Estimates, from a fitted model

For each compound: ML-estimated volume per atom [Å³]; ML-estimated characteristic Debye temperature [kelvins]; ML-estimated formation enthalpy [eV/atom]; ML-estimated melting point T_m [K]
SrAuO2: 15.69 270 -1.69 1600
LiNbBi2O6: 13.17 320 -2.01 1300
Ta2H6Si2Se2Br8O [C2/c]: 22.9 140 -0.76 510
Sr2Eu3Co2Zn2O12: 12.31 370 -2.54 1700